Surrogate-model predictions

## hafnon (HfSiO₄), F(O)-K(Si) associate
ML-estimated HSE06 results
remark: shallow levels aren't counted
transition level above valence band (+1/0): 1.22 eV

## beta-Si₃N₄, Ag(Si)-Ti(Si) associate
estimated HSE06 results
remark: shallow levels aren't counted
transition level above valence band (-1/-2): 2.18 eV

## HfZrO4 (Pc), N on O's site next to Si on Zr's site, an ordered alloy
surrogate HSE06 results
remark: shallow levels aren't counted
transition level above valence band (+7/+5): 0.87 eV

## GaAs, Se(As)-v(Ga) associate
surrogate HSE06 results
binding energy (positive if they attract) (Fermi level at the conduction band's bottom): 1.41 eV

## wurtzite GaN (P63mc), S on N's site next to interstitial Be
ML-HSE06 results
binding energy (positive if they attract) (between neutral defects): -0.38 eV

## beta-Ga₂O₃, Mo(Ga)-Gaᵢ associate
ML-predicted HSE06 results
remark: shallow levels aren't counted
transition level above valence band (+4/+3): 1.75 eV

## alpha-Al2O3 (R-3c), Fe on Al's site next to Zn on Al's site
ML-HSE06 results
binding energy (positive if they attract) (Fe_Al(-2) + Zn_Al(-1) → Fe_Al–Zn_Al(-3)): -0.78 eV

## zinc-blende ZnS, La(Zn)-Cᵢ associate
estimated HSE06 results
binding energy (positive if they attract) (La_Zn(+1) + C_i(-1) → La_Zn–C_i(0)): 0.96 eV

## GaSb, Fe(Ga)-Cᵢ associate
ML-estimated HSE06 results
remark: shallow levels aren't counted
transition level above valence band (+1/-1): 0.25 eV

## monoclinic ZrO2 (P21/c), Sn on Zr's site next to interstitial H
surrogate HSE06 results
binding energy (positive if they attract) (between neutral defects): 1.03 eV

## diamond cubic Si (Fd-3m), interstitial C next to interstitial vanadium (V, which isn't a vacancy)
estimated HSE06 results
binding energy (positive if they attract) (Fermi level at mid-gap): 2.08 eV

## ZnO, Ag(Zn)-Clᵢ associate
ML-HSE06 results
remark: shallow levels aren't counted
transition level above valence band (+1/0): 0.71 eV

## bixbyite In₂O₃, Ca(In)-W(In) associate
ML-predicted HSE06 results
binding energy (positive if they attract) (Fermi level at mid-gap): 1.35 eV

## cassiterite (SnO₂), Nb(Sn)-Si(O) associate
ML-estimated HSE06 results
remark: shallow levels aren't counted
transition level above valence band (+5/+3): 1.24 eV

## tetragonal SrTiO₃, Ga(Ti)-Na(Sr) associate
ML-predicted HSE06 results
binding energy (positive if they attract) (between neutral defects): 0.21 eV

## wurtzite AlN (P63mc), Ca on Al's site next to In on Al's site
ML-estimated HSE06 results
binding energy (positive if they attract) (Fermi level at the conduction band's bottom): -0.1 eV

## HfO₂ (Pca2₁, no. 29), Se(O)-W(Hf) associate
ML-predicted HSE06 results
remark: shallow levels aren't counted
transition level below conduction band (+6/+4): 5.39 eV

## α-quartz SiO₂, Kᵢ-Oᵢ associate
ML-estimated HSE06 results
binding energy (positive if they attract) (between neutral defects): 5.04 eV

## WSe2 (P63/mmc), In migration by the interstitial mechanism, bulk 2H, charge +1
estimated r2SCAN results
migration barrier: 1.54 eV

## wurtzite BeO, diffusion of the As(O)-v(O) complex, 1- charge state
ML-predicted r2SCAN results
migration barrier: 5.48 eV

## 4H-SiC (P63mc), Mg on Si's site next to S on C's site
ML-predicted HSE06 results
binding energy (positive if they attract) (Mg_Si(-1) + S_C(+2) → Mg_Si–S_C(+1)): 1.86 eV

## CuAu-type In₀.₅Ga₀.₅As, Ni(Ga)-Ni(Ga) associate, chemically ordered alloy
estimated HSE06 results
binding energy (positive if they attract) (Fermi level at the valence band's top): -0.09 eV

## MgO, In(Mg)-Hᵢ associate
surrogate HSE06 results
binding energy (positive if they attract) (In_Mg(+1) + H_i(-1) → In_Mg–H_i(0)): 0.84 eV

## cubic Y2O3 (Ia-3), Ca on Y's site next to Zn on Y's site
ML-HSE06 results
remark: shallow levels aren't counted
transition level above valence band (0/-1): 1.29 eV